Surrogate-model predictions

Task: estimate the ML-estimated HSE06 result for Ge in place of one Hf atom next to W replacing a Hf atom in hafnon, HfSiO4 (remark: shallow levels aren't counted).
Answer: transition level below conduction band (-2/-3) 1.08 eV

Q: What does surrogate HSE06 give for the C_O-Ge_Sn pair in rutile SnO2 (P42/mnm) (remark: shallow levels aren't counted)?
A: The transition level below conduction band (+2/-1) is 0.06 eV.

Q: What does ML-HSE06 give for a Mo_Zn substitution paired with Si substituting for Zn in B4 ZnO (remark: shallow levels aren't counted)?
A: The depth of the +5/+4 level below the CBM is 2.09 eV.

Task: estimate the ML-predicted HSE06 result for Al on W's site next to Ta on W's site in 2H-WSe2 (remark: shallow levels aren't counted).
Answer: ε(0/-1) measured down from the conduction band edge 1.26 eV

Q: What does ML-predicted HSE06 give for B on In's site next to Ta on In's site in zinc-blende InP (remark: shallow levels aren't counted)?
A: The ε(+1/0) measured down from the conduction band edge is 0.17 eV.

Q: What does estimated HSE06 give for Re on Si's site next to interstitial Cl in silicon (remark: shallow levels aren't counted)?
A: The energy of the +1/0 transition below the conduction band bottom is 0.34 eV.

Q: What does estimated HSE06 give for barium in place of one calcium atom paired with substitutional iodine on the fluorine sublattice in fluorite CaF2 (remark: shallow levels aren't counted)?
A: The distance of the +2/+1 level below the conduction band is 7.43 eV.

Task: estimate the surrogate HSE06 result for interstitial Cr next to interstitial H in wurtzite BeO (remark: shallow levels aren't counted).
Answer: transition level below conduction band (-1/-3) 0.46 eV

Task: estimate the surrogate HSE06 result for Al in place of one Hf atom next to a Be_Zr substitution in Hf0.5Zr0.5O2 in hafnia's polar orthorhombic form, with Hf and Zr in alternate (001) planes (remark: shallow levels aren't counted).
Answer: +1/0 thermodynamic level below the CBM 4.7 eV

Task: estimate the ML-HSE06 result for a Be interstitial paired with a Fe atom at an interstitial site in 2H-WS2 (P63/mmc) (remark: shallow levels aren't counted).
Answer: ε(+1/0) measured down from the conduction band edge 0.19 eV

Q: What does ML-HSE06 give for a complex of a Sc atom occupying a Mg site and Y at a Mg site in rock-salt MgO (remark: shallow levels aren't counted)?
A: The +2/+1 thermodynamic level below the CBM is 0.91 eV.

Q: What does surrogate HSE06 give for Se occupying one N site in the first coordination shell of Te at a site normally held by N in wurtzite AlN (remark: shallow levels aren't counted)?
A: The CBM-referenced depth of ε(+2/+1) is 0.86 eV.

Task: estimate the surrogate HSE06 result for the Al_Zn substitutional defect and interstitial Cr side by side in zinc-blende ZnS (remark: shallow levels aren't counted).
Answer: distance of the +2/+1 level below the conduction band 1.75 eV

Task: estimate the ML-estimated HSE06 result for P on O's site next to interstitial Na in ceria (CeO2) (Fm-3m) (remark: shallow levels aren't counted).
Answer: ε(+6/+4) measured down from the conduction band edge 1.86 eV

Task: estimate the ML-estimated HSE06 result for a complex of N at an interstitial site and one Fe atom in place of a host Al atom at nearest-neighbour separation in alpha-Al2O3 (R-3c) (remark: shallow levels aren't counted).
Answer: E_C − ε(+3/+2) 7.88 eV

Q: What does surrogate HSE06 give for a single Li atom replacing Ga paired with one Cu atom in place of a host Ga atom at nearest-neighbour distance in zinc-blende GaAs (remark: shallow levels aren't counted)?
A: The transition level below conduction band (-3/-4) is 0.05 eV.

Task: estimate the surrogate HSE06 result for interstitial N next to interstitial O in 3C-SiC (F-43m) (remark: shallow levels aren't counted).
Answer: depth of the +2/+1 level below the CBM 1.98 eV

Task: estimate the estimated HSE06 result for interstitial C next to interstitial N in monoclinic ZrO2 (P21/c) (remark: shallow levels aren't counted).
Answer: ε(+7/+6) measured down from the conduction band edge 4.73 eV

Q: What does ML-estimated HSE06 give for the nearest-neighbour configuration of Fe substituting for Zn and substitutional Mo on the Zn site in ZnTe (F-43m) (remark: shallow levels aren't counted)?
A: The ε(0/-1) measured down from the conduction band edge is 0.29 eV.

Q: What does estimated HSE06 give for the nearest-neighbour configuration of H at an interstitial site and Cu at an interstitial site in anatase TiO2 (remark: shallow levels aren't counted)?
A: The transition level below conduction band (+4/+3) is 3.14 eV.

Task: estimate the ML-estimated HSE06 result for Hf on Si's site next to a vacancy of Si in beta-Si3N4 (remark: shallow levels aren't counted).
Answer: transition level below conduction band (-2/-3) 2.66 eV

Q: What does ML-HSE06 give for interstitial Be and the Na-on-Ga substitution side by side in β-Ga2O3 (C2/m) (remark: shallow levels aren't counted)?
A: The distance of the +2/+1 level below the conduction band is 3.86 eV.

Q: What does surrogate HSE06 give for the first-neighbour pair formed by a single Ti atom replacing Y and B occupying one Y site in bixbyite Y2O3 (remark: shallow levels aren't counted)?
A: The +1/0 thermodynamic level below the CBM is 1.8 eV.

Q: What does ML-predicted HSE06 give for Re on Hf's site next to interstitial N in m-HfO2 (remark: shallow levels aren't counted)?
A: The charge transition level (+1/0) below the conduction band minimum is 2.93 eV.